crystal & space group & system & method & result \\
\hline
orthorhombic TaLa3O7 & C2221 & migration of the lanthanum vacancy, ion charge: 3, path: the easiest & ML-r2SCAN on a learned potential's paths & migration barrier Em 2.00 eV \\
β-Ga2O3 (001)–Ir interface & - & - & ML-r2SCAN meta-GGA & specific interfacial energy 2.77 J m⁻² \\
tetragonal Pb2Nb5Sc2C4 & I4/mmm & - & ML-optB86b-vdW & ΔEf -0.53 eV per atom \\
HfGeO4 (001) covered by Pd (111) & - & - & ML-r2SCAN+rVV10 with HSE06 band edges & n-SBH 2.34 eV \\